ML-r2SCAN+rVV10 predicts that monolayer BiOBr on VSe2 has a unrelaxed work of separation of 0.24 J/m².